Ba3SrCa4Mo2O20 (R-3) / ML-r2SCAN / me* (∥ ab): 4.7 m_e
Mg2Ni2Ir (Immm) / ML-r²SCAN+rVV10 / calculated density: 8.32 g/cm3
Cmcm ZrGe2(010) on Cmcm LaRh(010) / ML-r²SCAN+rVV10 / CPD: 2.17 eV
Ba-Ag-Fe compound Ba₂Ag₅Fe₃ (#115) / ML-r2SCAN / real part ε1 of the complex permittivity for 633 nm light: -5.6
Sr3Ca2Mg (Cmmm) / ML-r2SCAN / smallest intraband plasma frequency: 2.69 eV
Sc-V-Zn compound ScV₂Zn₂₀ (#69) / ML-r2SCAN / ε2^inter(0.5 eV): 74
potassium calcium arsenide KCaAs (#129) / ML-r²SCAN+rVV10 / me* (DOS): 0.258 m_e
CsZnF3 (Pm-3m) / ML-r²SCAN shifted to the HSE06 gap / photon energy hν at the 10 per micron onset of direct absorption: 7.93 eV
silver indium scandium selenide Ag₂InScSe₄ (#82) / ML-r2SCAN / energy offset of the second conduction band from the first: 0.79 eV
Rb2U3O8(TeO3)2 (P-1) / ML-r2SCAN / incompressibility K: 24 GPa
Pb(OH)Br (#12) / ML-HSE06 / estimated minimum vertical band gap in the presence of SOC: 3.39 eV
Mg12Ga2AgRh15 (P4/mmm) / ML-r2SCAN / C13: 99 GPa
titanium nickel phosphide Ti₂NiP₂ (#194) / ML-r2SCAN / width of the hyperbolic region: 0.000 eV
YZr₃SiNi₆ (#229) / ML-r2SCAN / minimum principal-axis bare plasma energy ħω_p,min: 2.17 eV
La-Ag-Pd compound La₄AgPd₃ (#25) / ML-r2SCAN / ε2^inter(3 eV): 10.0
potassium niobium vanadium sulfide K₂NbVS₄ (#70) / ML-r²SCAN+rVV10 / energy separation to the next conduction band of the same spin: 0.04 eV